Machine-learning estimates, not calculations

* I4/mcm Fe2B(101) on P4/mmm BaNb4O6(100): estimated r2SCAN+rVV10 ideal work of separation 3.4 J m⁻²
* cubic Mo<sub>3</sub>Si(100)/hexagonal Pt<sub>2</sub>Ge(10-10) interface: estimated r2SCAN+rVV10 ideal work of separation 4.4 J m⁻²
* P4/mmm Ba2Nb5O9(001) on Im-3 IrP3(100): estimated r2SCAN+rVV10 (remark: this method failed a lab check: work of separation) ideal work of separation 1.8 J m⁻²
* cubic PbS(110)/tetragonal Cu<sub>2</sub>ZnSiTe<sub>4</sub>(110) interface: estimated r2SCAN+rVV10 ideal work of separation 0.7 J m⁻²
* P4/mmm CuAu(101) on Fm-3m BaO(100): estimated r2SCAN+rVV10 (remark: this method failed a lab check: work of separation) ideal work of separation 0.8 J m⁻²
* I4/mmm WSi2(001) on Cmcm TlI(010): estimated r2SCAN+rVV10 (remark: this method failed a lab check: work of separation) ideal work of separation 0.6 J m⁻²
* tetragonal W<sub>5</sub>Si<sub>3</sub>(110)/rhombohedral NaHF<sub>2</sub>(01-12) interface: estimated r2SCAN+rVV10 (remark: this method failed a lab check: work of separation) ideal work of separation 1 J m⁻²
* B-terminated aluminium diboride-type TiB<sub>2</sub>(0001)–Pb(001) interface: estimated r2SCAN+rVV10 (remark: this method has passed no lab check, and failed one on pairs that react) ideal work of separation 2 J m⁻²